Estimated by a model fitted to DFT

film of cubic MgAu(111) on trigonal lanthanum oxide (01-11) | ML-r²SCAN+rVV10 (remark: this method failed a lab check: work of separation) | work per unit area to separate the interface into two free surfaces: 1.12 J/m^2
film of cubic TmAu(110) on cubic sodium bromide (100) | ML-r²SCAN+rVV10 (remark: this method failed a lab check: work of separation) | work per unit area to separate the interface into two free surfaces: 0.51 J/m^2
film of monoclinic Hf<sub>2</sub>Te(100) on tetragonal tantalum arsenide (001) | ML-r²SCAN+rVV10 | work per unit area to separate the interface into two free surfaces: 3.19 J/m^2
film of bcc tungsten(100) on tetragonal AlGaAs<sub>2</sub>(100) [zincblende (110)] | ML-r²SCAN+rVV10 (remark: this method failed a lab check: work of separation) | work per unit area to separate the interface into two free surfaces: 3.46 J/m^2
film of tetragonal MnPd(110) on bcc tungsten(110) | ML-r²SCAN+rVV10 | work per unit area to separate the interface into two free surfaces: 4.24 J/m^2
film of cubic SrTl(100) on hexagonal Ti<sub>2</sub>InN(0001) | ML-r²SCAN+rVV10 | work per unit area to separate the interface into two free surfaces: 2.72 J/m^2
film of cubic ceria(111) on tetragonal bismuth oxyselenide (112) | ML-r²SCAN+rVV10 | work per unit area to separate the interface into two free surfaces: 0.65 J/m^2
cobalt aluminide (110) on top of corundum-structured indium oxide (0001) | ML-r²SCAN+rVV10 (remark: this method failed a lab check: a work of adhesion's change between two substrates) | reversible work per unit area to separate the interface into two free surfaces: 1.76 J/m^2